Estimates for ideal, clean interfaces

K<sub>2</sub>O(111) on AlAs(111)A / surrogate r²SCAN+rVV10 / interface separation energy 0.5 J/m2
Mo(100) on SmSF(001) / surrogate r²SCAN+rVV10 (remark: this method failed a lab check: work of separation) / interface separation energy 2.2 J/m2
Ti<sub>5</sub>Al<sub>2</sub>C<sub>3</sub>(0001) on InSb(111)A / surrogate r²SCAN+rVV10 (remark: this method failed a lab check: work of separation) / interface separation energy 2.9 J/m2
P63/mmc Co(10-11) on I41md NbP(001) / surrogate r²SCAN+rVV10 / interface separation energy 4.4 J/m2
SiO<sub>2</sub>(001) [P4<sub>1</sub>2<sub>1</sub>2] on B(01-12) / surrogate r²SCAN+rVV10 / interface separation energy 3.6 J/m2
I4/mcm Nb5Ge3(101) on P63/mmc WSe2(0001) / surrogate r²SCAN+rVV10 (remark: this method failed a lab check: work of separation) / interface separation energy 0.9 J/m2
P41212 TeO2(110) on C2/c YNbO4(22-1) / surrogate r²SCAN+rVV10 / interface separation energy 1.1 J/m2
BaPdS<sub>2</sub>(010) on Sr<sub>2</sub>Sn(100) / surrogate r²SCAN+rVV10 / interface separation energy 1.1 J/m2